# Properties predicted by machine learning for materials that may not exist (not simulated directly)

[ML-r2SCAN+rVV10] Fe7CuB4 in No. 82, (231)-oriented surface: work function = 4.75 eV
[ML-r2SCAN+rVV10] TbVO4 (100) [I41/amd] grown on Sr3GaN3 (0001) [P63/m] (remark: this method failed a lab check): work per unit area to separate the interface into two free surfaces = 1.11 J m⁻²